| crystal | space group | theory | result |
|---|---|---|---|
| Ag5 As1 O4 Se1 | P4/nmm, #129 | ML-r2SCAN meta-GGA | F_vib(298 K) -17 meV atom⁻¹ |
| Ba2RhSb | Amm2 | ML-r2SCAN+rVV10 | predicted Eg (with SOC) 0.00 eV |
| Ag1 As2 La1 Mg1 | P3m1, #156 | ML-r2SCAN meta-GGA | conduction-band effective mass parallel to the ab plane 0.58 m_0 |
| Mn1 Zn11 Zr1 | C2/m, #12 | ML-r2SCAN meta-GGA | fraction of daylight transmitted by a 10-nm-thick film 14.9 % |